Rough figures, taken from calculations and perturbed at random.

The short answer is that the approximate HSE06 + spin-orbit coupling electron barrier from the first layer into the second for the ZnSSe (Se content 25%)/GaAsP (P content 75%) heterojunction (substrate: AlP(110)) (remark: this method failed a lab check: barrier for electrons) is -0.21 eV.
In approximate HSE06 + spin-orbit coupling, the electron barrier from the first layer into the second associated with the AlAsP (P content 12.5%)/AlAsP (P content 62.5%) heterojunction (substrate: GaAs(110)) is 0.0 eV.
Going by approximate dielectric-dependent hybrid + spin-orbit coupling, the electron barrier from the first layer into the second for the LaAlO₃/NaNbO₃ heterojunction (substrate: NaNbO₃(001)) (remark: this method failed a lab check: barrier for electrons) should be -1.93 eV.
In the case of In0.0625Al0.875Ga0.0625As/In0.125Ga0.875P on GaAs(001), the electron barrier from the first layer into the second from approximate HSE06 + spin-orbit coupling is 0.03 eV.
When the AlAsSb (Sb content 68.75%)/GaAsSb (Sb content 25%) heterojunction (substrate: InP(001)) is treated with approximate HSE06 + spin-orbit coupling, the electron barrier from the first layer into the second is -0.6 eV.
With approximate HSE06 + spin-orbit coupling, the electron barrier from the first layer into the second for the HgZnTe (Hg content 50%)/CdTe heterojunction (substrate: CdTe(001)) is 0.25 eV.
Density functional theory with approximate HSE06 + spin-orbit coupling puts the electron barrier from the first layer into the second for the AlGaAs (Al content 50%)/In₀.₃₁₂₅Al₀.₆₈₇₅As₀.₇₅P₀.₂₅ heterojunction (substrate: GaAs(001)) at -0.25 eV.
Question: For In0.0625Al0.625Ga0.3125As0.875Sb0.125/In0.1875Al0.8125As0.5625Sb0.4375 on InP(001), what is the electron barrier from the first layer into the second in approximate HSE06 + spin-orbit coupling? Answer: about 0.0 eV.
System: the GaAsP (P content 6.25%)/InAlP (In content 50%) heterojunction (substrate: GaAs(001)); functional: approximate HSE06 + spin-orbit coupling; electron barrier from the first layer into the second: about 0.1 eV.
